Estimates, from a fitted model

Columns: ML-estimated energy gap [eV]; ML-estimated melting point [K]
TlAgS2 (thallium silver sulfide), 1.31, 880
V2Zn3P3Se13, 1.41, 1000
K2NaTmBr6 (potassium sodium thulium bromide), 5.29, 930
MgY4MnO8 (magnesium yttrium manganese oxide), 4.12, 2200
Al12NiH10O24, 5.12, 1500
Ga0.94Mn0.06Te, 1.41, 1000
Li0.04K0.76FeAs (lithium potassium iron arsenide), 0.40, 1200
K2Ba2ZnSe2S2, 3.15, 1400
CaTa3.25Nb0.75O11 (calcium tantalum niobium oxide), 4.06, 1900
K0.95Cs0.05Cl (potassium cesium chloride), 8.34, 1000
Sn0.44Ca0.56S (tin calcium sulfide), 1.62, 1300
LiB3P2S10, 3.36, 740
Mo3CuZnO8 (molybdenum copper zinc oxide), 1.13, 1500
Ca0.97B0.03O [P63mc], 6.71, 2600
RbRhO2 (rubidium rhodium oxide), 1.78, 1500
Ba2HgTe5 (barium mercury telluride), 0.95, 1100
cubic B1.88La0.12O3 [Ia-3], 7.01, 1100
La1.88Sc0.12BiCuS5, 1.24, 1400
BaNi0.2Cu1.8SnS2Se2, 1.60, 1100
P0.9As0.1, 0.39, 860
Cu3AlO3.91Se0.09, 1.86, 1500
La2Al2Pd3Br6O24, 2.45, 870
MgHgS2 [R3m], 2.24, 1300
ScTlS3 (scandium thallium sulfide), 1.67, 1200